Machine-learning estimates, not calculations

According to ML-estimated r²SCAN+rVV10, cubic ScNi₂(110) on a cubic PrMg(110) substrate has a work of separation (WoS) of 3 J/m2.

According to ML-estimated r²SCAN+rVV10, cubic Pb(111) on a tetragonal ZnSnSb₂(100) substrate (remark: this method failed a lab check: work of separation) has a work of separation (WoS) of 0.66 J/m2.

At the ML-estimated r²SCAN+rVV10 level, P6/mmm LaGa2(0001) on P42/mnm IrO2(101) shows a work of separation (WoS) of 4.14 J/m2.

According to ML-estimated r²SCAN+rVV10, hexagonal BeO(11-20) on an orthorhombic GeF₂(011) substrate has a work of separation (WoS) of 0.79 J/m2.

At the ML-estimated r²SCAN+rVV10 level, orthorhombic Ru₂Si(010) on a cubic KBr(110) substrate (remark: this method failed a lab check: work of separation) shows a work of separation (WoS) of 0.59 J/m2.

At the ML-estimated r²SCAN+rVV10 level, rhombohedral NiS(11-20) on a cubic Cr₃Si(100) substrate shows a work of separation (WoS) of 3.04 J/m2.

According to ML-estimated r²SCAN+rVV10, Fm-3m Ir(111) on Fm-3m PaAs(100) has a work of separation (WoS) of 4.2 J/m2.

At the ML-estimated r²SCAN+rVV10 level, Pm-3m ScPt(110) on R-3m CaCN2(01-12) (remark: this method failed a lab check: work of separation) shows a work of separation (WoS) of 1.07 J/m2.

According to ML-estimated r²SCAN+rVV10, Fm-3m Cu(110) on I41md TaP(001) has a work of separation (WoS) of 4.02 J/m2.

At the ML-estimated r²SCAN+rVV10 level, orthorhombic Ru₄Si₃(001) on an orthorhombic InS(101) substrate (remark: this method failed a lab check: work of separation) shows a work of separation (WoS) of 1.6 J/m2.

At the ML-estimated r²SCAN+rVV10 level, monoclinic Cu₆Sn₅(001) on an orthorhombic ScGe₂(010) substrate shows a work of separation (WoS) of 2.04 J/m2.

According to ML-estimated r²SCAN+rVV10, trigonal PtTe₂(0001) on a hexagonal In₂Se₃(10-10) substrate (remark: this method failed a lab check: work of separation) has a work of separation (WoS) of 0.27 J/m2.

At the ML-estimated r²SCAN+rVV10 level, F-43m GaP(110) on Pnma SrH2(100) shows a work of separation (WoS) of 1.21 J/m2.

At the ML-estimated r²SCAN+rVV10 level, orthorhombic Y₄C₅(100) on a cubic LaCd(110) substrate shows a work of separation (WoS) of 1.44 J/m2.

At the ML-estimated r²SCAN+rVV10 level, orthorhombic VB(010) on a tetragonal Ta₂Si(101) substrate shows a work of separation (WoS) of 5.25 J/m2.

According to ML-estimated r²SCAN+rVV10, tetragonal NbIr(100) on a tetragonal VNi₃(101) substrate has a work of separation (WoS) of 5.99 J/m2.